According to ML-r2SCAN, a dilute As dopant in indium [I4/mmm] has an E_sol relative to the pure solute element of 0.44 eV.

At the ML-r²SCAN+rVV10 level, hafnium(0001) on zirconium nitride (110) (remark: this method failed a lab check) shows a work of separation of 4.06 J/m2.

At the ML-r2SCAN level, Ca3Ni8In [R3m] shows a formation energy from the elements of -0.14 eV/atom.

According to ML-r2SCAN, Ir2Pd6Sb [Fmmm] has a plasma frequency of 4.19 eV.

At the ML-HSE06 level, GaTiSe3 [R-3] shows a predicted bandgap energy of 0.70 eV.

At the ML-r²SCAN+U level, Ba3Y2UO9 [P-6] shows an effective mass of holes of 3.3 mₑ.

At the ML-r²SCANh level, potassium niobate [R-3] shows a static εr of 12.3.

According to ML-r2SCAN, Si64C [Cmm2] (remark: without LO-TO splitting) has a highest phonon wavenumber at q = 0 (without LO–TO splitting) of 567 1/cm.

At the ML-r²SCAN and r²SCAN+rVV10 level, NaBiTeSe [R-3m] shows a high-frequency dielectric constant of 10.9.

At the ML-r2SCAN level, a dilute Ag dopant in bcc tantalum shows an E_sol relative to the pure solute element of 1.00 eV.

According to an ML model of a dielectric-dependent hybrid + spin-orbit coupling, Sr0.5Pb0.5Hf0.75Ge0.25O3/BaTi0.75Ge0.25O3 (substrate: KTaO3(001)) (remark: this method failed a lab check) has a conduction-band edge of BaTi0.75Ge0.25O3 above that of Sr0.5Pb0.5Hf0.75Ge0.25O3 of -1.40 eV.

According to ML-r2SCAN, a (105)-oriented surface of Hf2SiB [I41md] has a WF of 4.09 eV.